Rough figures, taken from calculations and perturbed at random.

The approximate r²SCAN data give the upper bound to the energy barrier for migration in three dimensions for Ga migration by the interstitial mechanism in YOF (R-3m, rhombohedral, charge +1) as about 2.02 eV.
For Mo migration by the interstitial mechanism in GaN (P63mc, wurtzite, charge +2, unpaired electrons: 2), the upper bound to the energy barrier for migration in three dimensions at the approximate r²SCAN level of theory is 1.37 eV.
In approximate r²SCAN, the upper bound to the energy barrier for migration in three dimensions associated with interstitial Si diffusion in β-Ga2O3 (C2/m, q=+4) (remark: In r2SCAN a form with the displaced host atom further from the guest, or the host further rearranged, lies up to 0.2 eV below the lowest compact form) is about 3.09 eV.
In approximate r²SCAN, the upper bound to the energy barrier for migration in three dimensions associated with interstitial B diffusion in rutile TiO2 (P4_2/mnm, q=+3) is about 1.81 eV.
For interstitial Be diffusion in ordered ferroelectric Hf0.5Zr0.5O2 (Pc, q=+2), we find the approximate r²SCAN upper bound to the energy barrier for migration in three dimensions to be about 2.5 eV.
The value we adopt for the approximate r²SCAN upper bound to the energy barrier for migration in three dimensions of interstitial Sb diffusion in ordered zinc-blende In0.5Ga0.5As (P-4m2, q=+1) (remark: The search reached its limit of time before it had tried every likely hop, so a lower path is likelier than usual) is 1.80 eV.
For interstitial Mn diffusion in θ-Al2O3 (C2/m, q=+2, unpaired electrons: 5), we find the approximate r²SCAN upper bound to the energy barrier for migration in three dimensions to be about 1.81 eV.
The upper bound to the energy barrier for migration in three dimensions obtained with approximate r²SCAN for interstitial Cl diffusion in ordered zinc-blende In0.5Ga0.5As (P-4m2, q=-1) (remark: The lowest form's or the saddle's largest moves, in the smaller cell and then in HSE06, add up to over 0.8 Å, so HSE06's value is less sure) is about 0.89 eV.
The approximate r²SCAN data give the upper bound to the energy barrier for migration in three dimensions for Ti-vacancy-assisted migration of Ti-site Ge in anatase TiO2 (I4_1/amd, q=-4) (remark: The r2SCAN search in 96 sites also met a path whose top is at only about 2.0 eV) as 2.84 eV.
Note that the approximate r²SCAN upper bound to the energy barrier for migration in three dimensions for interstitial Fe diffusion in ordered ferroelectric Hf0.5Zr0.5O2 (Pc, q=0, unpaired electrons: 2) is about 3.34 eV.
The upper bound to the energy barrier for migration in three dimensions obtained with approximate r²SCAN for Bi migration by the vacancy mechanism in SiC (P63mc, 4H, on Si's site, paired with a vacancy of Si, charge +1, unpaired electrons: 2) is about 7.43 eV.
Here the upper bound to the energy barrier for migration in three dimensions for N-vacancy-assisted migration of N-site As in orthorhombic Si2N2O (Cmc2_1, q=+1) (remark: The program warned of excitonic_instability at the lowest form or on the highest hop, so an electronic state may not be the lowest; At the highest saddle the closed shell isn't the lowest electronic state) is given by approximate r²SCAN as about 6.2 eV.
